ML-r²SCAN+rVV10 gives the IrO2(110)–single-layer BiOI interface an unrelaxed interfacial cleavage energy of 0.72 J/m2.

ML-r²SCAN+rVV10 gives the Cu3Au(111)–single-layer WSSe (S side down) interface an unrelaxed interfacial cleavage energy of 0.72 J/m2.

ML-r²SCAN+rVV10 gives the Nb(100)–single-layer GeS interface an unrelaxed interfacial cleavage energy of 5.60 J/m2.

ML-r²SCAN+rVV10 gives monolayer PdS2 on IrTe2 an unrelaxed interfacial cleavage energy of 0.31 J/m2.

ML-r²SCAN+rVV10 predicts that monolayer HfSe2 on ZrSiSe has an unrelaxed interfacial cleavage energy of 0.26 J/m2.

ML-r²SCAN+rVV10 predicts that the ZrSiSe–single-layer MoSSe (S side down) interface has an unrelaxed interfacial cleavage energy of 0.30 J/m2.

ML-r²SCAN+rVV10 gives the Ir(100)–single-layer α-In2Se3 (tetrahedral In down) interface an unrelaxed interfacial cleavage energy of 2.89 J/m2.

ML-r²SCAN+rVV10 gives the ZrSiTe–single-layer PtTe2 interface an unrelaxed interfacial cleavage energy of 0.29 J/m2.

ML-r²SCAN+rVV10 predicts that monolayer InSe on ZrN(100) has an unrelaxed interfacial cleavage energy of 1.70 J/m2.

ML-r²SCAN+rVV10 gives the Cd(0001)–single-layer WS2 interface an unrelaxed interfacial cleavage energy of 0.44 J/m2.

ML-r²SCAN+rVV10 gives monolayer WS2 on WSi2(110) an unrelaxed interfacial cleavage energy of 0.69 J/m2.

ML-r²SCAN+rVV10 predicts that the Tl(10-10)–single-layer PdS2 interface has an unrelaxed interfacial cleavage energy of 0.47 J/m2.

ML-r²SCAN+rVV10 predicts that the Pd(111)–single-layer BiOCl interface has an unrelaxed interfacial cleavage energy of 0.61 J/m2.

ML-r²SCAN+rVV10 predicts that the In(101)–single-layer α-In2Se3 (octahedral In down) interface has an unrelaxed interfacial cleavage energy of 0.54 J/m2.

ML-r²SCAN+rVV10 gives the AuAl2(111)–single-layer MoSSe (S side down) interface an unrelaxed interfacial cleavage energy of 0.76 J/m2.

ML-r²SCAN+rVV10 gives monolayer HfS2 on Al(111) an unrelaxed interfacial cleavage energy of 0.51 J/m2.